Surrogate-model predictions

ML-predicted HSE06 hybrid DFT run on 4H-SiC (#186), Se_Si–O_Si center (remark: shallow levels aren't counted) finished: (0/-) thermodynamic transition level below the conduction band edge = 0.34 eV
surrogate HSE06 hybrid DFT run on α-quartz SiO2 (#154), N_i–Cu_Si center (remark: shallow levels aren't counted) finished: (0/-) thermodynamic transition level below the conduction band edge = 5.22 eV
ML-estimated HSE06 hybrid DFT run on monoclinic HfO2, Co_i–Mg_Hf center (remark: shallow levels aren't counted) finished: (2-/3-) thermodynamic transition level below the conduction band edge = 0.14 eV